Provenance: each value below was estimated by a machine-learned model emulating the named method, and none was calculated or measured. Some random noise has been added.

According to ML-HSE06, the pairing energy (isolated neutral defects minus neutral pair, positive if bound) for Ge (Fd-3m) with the Ba-on-Ge substitution sitting right next to substitutional Na on the Ge site equals about 2.71 eV.
In this work, the work of adhesion (energy per area to part the interface into relaxed surfaces, leaving the impurity where the energy is lower) for TiN(001) deposited over Mn at 2.4 atoms per nm² on fluorite-type CaF2(110) (remark: not checked against measurements) at the ML-r2SCAN level is about 0.6 J/m².
When a vacancy with three Be and one Mg on neighbouring lattice sites in Ge is treated with ML-HSE06, the full dissociation energy (cost of separating the cluster into a vacancy and individual dopants, all neutral) is 2.40 eV.
ML-HSE06 | a single Mn interstitial next to F on the Si sublattice in SiGe | pair binding strength (energy by which the neutral pair lies below its separate neutral constituents) | 2.1 eV
For B substituting for Si located at the SiGe3(001)/amorphous Dy0.6Hf0.4O1.7 boundary (remark: an idealized interface; a learned potential made the glass), the energy of segregation (dopant at the optimal interface site minus dopant in the semiconductor) at the ML-r2SCAN level of theory is about -0.5 eV.
The ML-HSE06 prediction for the binding energy of vanadium substituting for Al and the Al monovacancy on neighbouring sites in Al2O3 (C2/m) (remark: all defects neutral) is 6.53 eV.
The defect-defect binding energy for the 1NN complex of one H atom in place of a host O atom with substitutional Bi on the O site in BeO (remark: all defects neutral), according to ML-HSE06, is about -0.1 eV.
At the ML-r2SCAN level, the segregation energy (best interface site versus semiconductor bulk, negative values favour pile-up) for an interstitial Li atom where Pt meets Si(111) (remark: an idealized interface) is -0.6 eV.
What does ML-HSE06 give for the binding energy (neutral pair relative to its separate neutral parts, positive if bound) of Sb occupying one Ge site and one O atom in place of a host Ge atom on neighbouring sites in germanium? 1.00 eV.
